InN(11-20) [P6_3mc] deposited on BaO2(001) [I4/mmm] by ML-r2SCAN+rVV10 with HSE06 band edges -> valence band offset of InN with respect to BaO2 1.01 eV
Ca2Sn(100) [Pnma] deposited on InGaAs2(100) [P-4m2] [zincblende (110)] by ML-r2SCAN+rVV10 with HSE06 band edges -> valence band offset of Ca2Sn with respect to InGaAs2 0.57 eV
GaN(11-20) [P6_3mc] deposited on CaMg2As2(0001) [P-3m1] by ML-r2SCAN+rVV10 with HSE06 band edges -> valence band offset of GaN with respect to CaMg2As2 -1.30 eV
Ba2ZnSb2(110) [Ibam] deposited on MoTe2(0001) [P6_3/mmc] by ML-r2SCAN+rVV10 with HSE06 band edges -> valence band offset of Ba2ZnSb2 with respect to MoTe2 1.07 eV
F-43m CdS(100) on Fm-3m BaS(100) by ML-r2SCAN+rVV10 with HSE06 band edges -> valence band offset of CdS with respect to BaS 0.19 eV
R3m InSe(0001) on P-4m2 AlInP2(100) [zincblende (110)] by ML-r2SCAN+rVV10 with HSE06 band edges -> valence band offset of InSe with respect to AlInP2 0.05 eV
LaNbO4(110) [C2/c] deposited on Sr3V2O8(0001) [R-3m] by ML-r2SCAN+rVV10 with HSE06 band edges -> valence band offset of LaNbO4 with respect to Sr3V2O8 0.28 eV
KTaO3(110) [Pm-3m] deposited on CuBSe2(101) [I-42d] by ML-r2SCAN+rVV10 with HSE06 band edges -> valence band offset of KTaO3 with respect to CuBSe2 -3.10 eV